## Ta2Co contact to ZnO(000-1)
ML-r2SCAN with HSE06 band edges results
remark: this method failed a lab check
n-type Schottky barrier height: 0.06 eV

## Nb3Sn contact to AlGaN2(0001)
ML-r2SCAN with HSE06 band edges results
remark: this method failed a lab check
n-type Schottky barrier height: 1.25 eV

## ZrGe on AlN(10-10)
ML-r2SCAN with HSE06 band edges results
remark: this method failed a lab check
n-type Schottky barrier height: 2.35 eV

## MoAl5 contact to F-terminated diamond(001)
ML-r2SCAN with HSE06 band edges results
remark: this method failed a lab check
n-type Schottky barrier height: 1.17 eV

## TaCr2 on AlGaAs2(001)
ML-r2SCAN with HSE06 band edges results
remark: this method failed a lab check
n-type Schottky barrier height: 0.92 eV

## NbPt2 contact to InGaAs2(110)
ML-r2SCAN with HSE06 band edges results
remark: this method failed a lab check
n-type Schottky barrier height: -0.07 eV

## ZrSi2 on Ge(110)
ML-r2SCAN with HSE06 band edges results
remark: this method failed a lab check
n-type Schottky barrier height: 0.53 eV

## FePt contact to SiGe(110)
ML-r2SCAN with HSE06 band edges results
remark: this method failed a lab check
n-type Schottky barrier height: 0.78 eV